ML estimates for real and hypothetical materials (not calculations).

monoclinic C12H17ClFNP (P21) | ML-r2SCAN+rVV10 | hole DOS mass mdh 9.8 m_e
C22H18O8 (P-1) | ML-r2SCAN+rVV10 | hole DOS mass mdh 7.5 m_e